# Neural-network predictions (not first-principles results)

We ran ML-r²SCAN+rVV10 on Y₂Hf₃Al₄C₆N₃ [#186] and found that its formation energy is -0.97 eV/atom.